| Crystal | Symmetry | Method | ε∞ |
|---|---|---|---|
| Sr(SeCN)Cl | P21/m | ML-r2SCAN | 3.32 |